Estimated by a model fitted to DFT

1. P21/m TaS3(10-2) on I-42d AgAlS2(101): surrogate r2SCAN+rVV10 (remark: this method failed a lab check: work of separation) ideal work of separation 0.3 J/m²